{"compound": "Ho2MgRu2Si3", "space_group": "Cmcm", "method": "ML-r²SCAN", "resistivity × MFP, worst axis [×10⁻¹⁶ Ω m²]": 42.3}
{"compound": "MgSr4", "space_group": "I4/m, tetragonal", "method": "ML-r²SCAN", "resistivity × MFP, worst axis [×10⁻¹⁶ Ω m²]": 24.9}
{"compound": "Sr8Ga2FeNiPdAu2", "space_group": "P2/m, monoclinic", "method": "ML-r²SCAN", "resistivity × MFP, worst axis [×10⁻¹⁶ Ω m²]": 68}
{"compound": "Ag3Pt3Sn2", "space_group": "Pmmm", "method": "ML-r²SCAN", "resistivity × MFP, worst axis [×10⁻¹⁶ Ω m²]": 17.5}
{"compound": "CuIn2Ga8", "space_group": "P4/mmm, tetragonal", "method": "ML-r²SCAN", "resistivity × MFP, worst axis [×10⁻¹⁶ Ω m²]": 12.5}
{"compound": "LaZrTiNb5Fe10", "space_group": "Pmmm, orthorhombic", "method": "ML-r²SCAN", "resistivity × MFP, worst axis [×10⁻¹⁶ Ω m²]": 26.1}
{"compound": "ZrFe2Ge2", "space_group": "I4/mmm", "method": "ML-r²SCAN", "resistivity × MFP, worst axis [×10⁻¹⁶ Ω m²]": 25.1}
{"compound": "CaCu2", "space_group": "P6/mmm", "method": "ML-r²SCAN", "resistivity × MFP, worst axis [×10⁻¹⁶ Ω m²]": 14.9}